# Predictions of a model fitted to DFT for possibly hypothetical materials (not simulated directly)

[ML-r²SCAN+rVV10] Pm-3m YZn(110) on I41/a BaMoO4(101), fit 3 (remark: this method failed a lab check): interface separation energy = 1.02 J m⁻²
[ML-r²SCAN] Li3Se10Sn7(112) surface in #123: vacuum work function = 4.80 eV
[ML-r²SCAN with hybrid band edges] amorphous Ti0.6Si0.4O2 on InGaAs2 (remark: a learned potential made the glass; this method failed a lab check): conduction band offset (CBO, Ti0.6Si0.4O2 relative to InGaAs2) = 2.13 eV
[ML-r²SCAN+rVV10] Br8Sn4Tl in #12: formation enthalpy = -0.75 eV/atom
[ML-r²SCAN] InN12Ta6Y(01-1) surface in #2: γ_surf = 1.25 J m⁻²
[ML-r²SCAN] hafnium oxide covered by crystalline W3HfC4 (remark: a learned potential made the glass; this method failed a lab check): effective workfunction Φ_eff = 4.04 eV
[ML-r²SCAN] ZrNb8 in R-3: compression modulus = 159 GPa
[ML-r²SCAN+U] Co6Cu3Ni2O16 in Cm: formation enthalpy = -1.00 eV/atom
[ML-r²SCAN] Ge10Mg12O48Ta3Ti5 in #1: formation enthalpy = -2.63 eV/atom
[ML-r²SCAN] crystalline CdPt on amorphous ZrO2 (remark: a learned potential made the glass): work of separation W_sep without relaxation = 1.15 J m⁻²
[ML-r²SCAN+rVV10] Na4O12Sn5(11-22) surface in #147: valence band maximum below the vacuum level = 5.80 eV
[ML-r²SCAN with HSE06 band edges] Rh2Sn/3C-SiC(110) interface (remark: this method failed a lab check): electron barrier height = 0.75 eV
[ML-r²SCAN] amorphous TiO2–Y2O3–SiO2 (62.1 mol% TiO2, 13 mol% Y2O3, 24.9 mol% SiO2) (remark: a learned potential made the glass): E_form = -3.13 eV/atom
[ML-r²SCAN with HSE06 band edges] Na2PtSe2 in #36, Ni replacing Na (remark: further charges may be stable): (+/0) level relative to the valence band maximum = 0.62 eV
[ML-r²SCAN+rVV10] calcium magnesium nitride (0001) on a cubic carbon(111) substrate (remark: this method failed a lab check): interface separation energy = 2.59 J m⁻²
[ML-r²SCAN] CdO in #186, neutral Cd vacancy, Cd-rich conditions: energy of formation = 5.48 eV
[ML-r²SCAN] Ba4PtS3 in #221: effective mass of a hole (m*h) = 0.73 m₀
[ML-r²SCAN with HSE06 band edges] RhAs2 in P21/c, O on As's site (remark: further charges may be stable): (0/-) level relative to the valence band maximum = 0.35 eV
[ML-r²SCAN+rVV10] Nb3O8PbRu in #5: formation enthalpy = -2.36 eV/atom
[ML-r²SCAN] LiTmSn in P63mc, (11-20) surface: vacuum work function = 3.71 eV
[ML-r²SCAN] a-SiO2/(Ca,Tl)Ox/a-HfO2 (Ca:Tl = 50:50 in the interlayer) (remark: a learned potential made the glass; this method failed a lab check; the HfO2 is largely crystalline): ΔVt = -1.025 V
[ML-r²SCAN+rVV10] TlZn3Cd3SiSb3Se12 in R3, temperature: 300: κL (avg., isotopically pure, 300 K, r2SCAN-BTE) = 0.39 W/(m K)
[ML-r²SCAN with hybrid band edges] gallium nitride covered by Zr0.8Sm0.2O1.9 (remark: a learned potential made the glass; this method failed a lab check; 4f levels left out): conduction band offset (CBO, Zr0.8Sm0.2O1.9 relative to GaN) = 1.37 eV
[ML-r²SCAN with HSE06 band edges] As2Ge in #96, S replacing As (remark: further charges may be stable): (0/-) level relative to the valence band maximum = 1.21 eV
[ML-HSE06] In4KSe8Tb in #2: optical dielectric constant = 5.97
[ML-r²SCAN with hybrid band edges] germanium covered by Tb0.7Ca0.3O1.35 (remark: a learned potential made the glass; this method failed a lab check; 4f levels left out): conduction band offset (CBO, Tb0.7Ca0.3O1.35 relative to Ge) = 2.36 eV
[ML-PBEsol] Mo13Nb14PdTi3V3(11-20) surface in #148: γ_surf = 2.73 J m⁻²
[ML-r²SCAN+rVV10] Cd2ScTe8TlY2 in #5: G = 14.6 GPa
[an ML model of a learned potential] amorphous As33Se11Si5Te51: volumetric mass density = 5.05 g/cc
[ML-r²SCAN+rVV10] Cu2InTe3 in Cc, (100) surface: vacuum work function = 5.17 eV
[ML-r²SCAN] BaCa3Ag8Te8 in P-43n: effective mass of electrons = 0.207 m₀
[ML-HSE06] Li2O4W-II, N replacing O (remark: further charges may be stable): (+/0) level relative to the valence band maximum = 1.82 eV